# Estimates from a network trained on simulations for materials that may not exist (not first-principles results)

ML-r²SCAN gives K21Si2Au9O10 (space group P-421m) (at 300 K) an isotope-pure lattice thermal conductivity (LTC) of 0.4 W/m·K.
ML-r²SCAN+U+rVV10 predicts that RbY2Cl7 (space group P2_1/m) (temperature: 300 K) has an isotope-pure lattice thermal conductivity (LTC) of 0.6 W/m·K.
ML-r²SCAN+rVV10 gives Ag2Ga2Te3S (space group C2) a r2SCAN-BTE orientationally averaged lattice thermal conductivity at 300 K in the isotopically pure limit of 0.8 W/m·K.
ML-r²SCAN predicts that NiSi64 (space group P-43m) (temperature: 300) has a r2SCAN-BTE orientationally averaged lattice thermal conductivity at 300 K in the isotopically pure limit of 32 W/m·K.
ML-r²SCAN+rVV10 predicts that CuBS2 (space group Pnma) (temperature: 300 K) has an isotope-pure lattice thermal conductivity (LTC) of 4 W/m·K.
ML-r²SCAN+rVV10 gives BaMgSe2 (space group Pnma) a r2SCAN-BTE orientationally averaged lattice thermal conductivity at 300 K in the isotopically pure limit of 1.4 W/m·K.
ML-r²SCAN+rVV10 predicts that BeGa2TeSe3 (space group P1) (at 300 K) has an isotope-pure lattice thermal conductivity (LTC) of 11 W/m·K.
ML-r²SCAN+rVV10 predicts that PbMn2O6 (space group C2/m) (temperature: 300 K) has an isotope-pure lattice thermal conductivity (LTC) of 25 W/m·K.
ML-r²SCAN+U gives Mg2Ti3O8 (space group C2/m) (at 300 K) an isotope-pure lattice thermal conductivity (LTC) of 5 W/m·K.
ML-r²SCAN+rVV10 gives Ag2CdZn3Ga2S8 (space group P1) a r2SCAN-BTE orientationally averaged lattice thermal conductivity at 300 K in the isotopically pure limit of 2.8 W/m·K.
ML-r²SCAN+U predicts that MnAu2F8 (space group P-1) (at 300 K) has an isotope-pure lattice thermal conductivity (LTC) of 1.9 W/m·K.
ML-r²SCAN+rVV10 predicts that LiCaSb (space group Pnma) (temperature: 300 K) has an isotope-pure lattice thermal conductivity (LTC) of 4 W/m·K.